Machine-learning estimates, not calculations

Compound; Space group; Case; Method; Remark; +1/-1 ionization level above the VBM [eV]
HfO2; Pca21; complex of a Na atom occupying a Hf site and W at a Hf site; ML-HSE06; shallow levels aren't counted; 1.23